1. S6Sc2TiTl2 (No. 162), T/K = 300: ML-DFT-r2SCAN phonon frequency below which 90% of the heat is carried 268 cm-1
2. MgO5PSb (No. 2), T/K = 300: ML-r²SCAN+U phonon frequency below which 90% of the heat is carried 221 cm-1
3. F7SrTa (No. 205), T/K = 300: ML-DFT-r2SCAN phonon frequency below which 90% of the heat is carried 246 cm-1
4. AlBiK (No. 14), T/K = 300: ML-DFT-r2SCAN phonon frequency below which 90% of the heat is carried 73.3 cm-1
5. GeHfS3 (No. 62), T/K = 300: ML-r²SCAN+rVV10 phonon frequency below which 90% of the heat is carried 112 cm-1
6. Ag2MnSnS4 (I-4), at 300 K: ML-r²SCAN+rVV10 phonon frequency below which 90% of the heat is carried 94 cm-1
7. In6Ni3O8Te4 (No. 2), T/K = 300: ML-r²SCAN+U phonon frequency below which 90% of the heat is carried 138 cm-1
8. Np2PaRb2Se6 (No. 12), T/K = 300: ML-DFT-r2SCAN phonon frequency below which 90% of the heat is carried 74.1 cm-1
9. Ag2GeMgTe4 (No. 121), T/K = 300: ML-r²SCAN+rVV10 phonon frequency below which 90% of the heat is carried 78 cm-1
10. EuBaB5O10 (P21/c), at 300 K: ML-DFT-r2SCAN phonon frequency below which 90% of the heat is carried 228 cm-1
11. P3Sr2Ta (No. 15), T/K = 300: ML-DFT-r2SCAN phonon frequency below which 90% of the heat is carried 114 cm-1
12. AgCdCuGeSe4 (No. 82), T/K = 300: ML-r²SCAN+rVV10 phonon frequency below which 90% of the heat is carried 77 cm-1
13. In2O5P (No. 2), T/K = 300: ML-DFT-r2SCAN phonon frequency below which 90% of the heat is carried 159 cm-1
14. F5Na2V (No. 14), T/K = 300: ML-r²SCAN+rVV10 phonon frequency below which 90% of the heat is carried 244 cm-1
15. AlBr4Ga3Te4 (No. 18), T/K = 300: ML-r²SCAN+rVV10 phonon frequency below which 90% of the heat is carried 70.8 cm-1
16. CdZr(GaO3)2 (R-3), at 300 K: ML-DFT-r2SCAN phonon frequency below which 90% of the heat is carried 191 cm-1
17. K2MnF4 (P42/mnm), at 300 K: ML-DFT-r2SCAN phonon frequency below which 90% of the heat is carried 265 cm-1
18. Cs3S4Ta (No. 62), T/K = 300: ML-r²SCAN+rVV10 phonon frequency below which 90% of the heat is carried 76 cm-1
19. Hg2MnS3 (Cc), at 300 K: ML-DFT-r2SCAN phonon frequency below which 90% of the heat is carried 110 cm-1
20. BaF8Mg2Zn (No. 65), T/K = 300: ML-DFT-r2SCAN phonon frequency below which 90% of the heat is carried 239 cm-1
21. rubidium orthosilicate (No. 2), T/K = 300: ML-DFT-r2SCAN phonon frequency below which 90% of the heat is carried 145 cm-1
22. RbErO2 (C2/m), at 300 K: ML-DFT-r2SCAN phonon frequency below which 90% of the heat is carried 160 cm-1
23. AuF6Pt (No. 2), T/K = 300: ML-DFT-r2SCAN phonon frequency below which 90% of the heat is carried 151 cm-1
24. B4Mn4O18SrWY (No. 81), T/K = 300: ML-r²SCAN+U phonon frequency below which 90% of the heat is carried 244 cm-1
25. Hf2La2O5Se2 (No. 139), T/K = 300: ML-DFT-r2SCAN phonon frequency below which 90% of the heat is carried 200 cm-1
26. Ba4CaO5 (No. 87), T/K = 300: ML-DFT-r2SCAN phonon frequency below which 90% of the heat is carried 264 cm-1
27. Ru3Si2Ta2 (No. 160), T/K = 300: ML-DFT-r2SCAN phonon frequency below which 90% of the heat is carried 168 cm-1
28. strontium monoselenide (No. 87), T/K = 300: ML-r²SCAN+rVV10 phonon frequency below which 90% of the heat is carried 105 cm-1
29. K2Zn2Be3F12 (P213), at 300 K: ML-DFT-r2SCAN phonon frequency below which 90% of the heat is carried 199 cm-1
30. Ba2Er(BO3)2Cl (P21/m), at 300 K: ML-DFT-r2SCAN phonon frequency below which 90% of the heat is carried 194 cm-1
31. AlCdSSb (No. 160), T/K = 300: ML-r²SCAN+rVV10 phonon frequency below which 90% of the heat is carried 87 cm-1
32. MgAl5Ga5CuO16 (C2/m), at 300 K: ML-DFT-r2SCAN phonon frequency below which 90% of the heat is carried 219 cm-1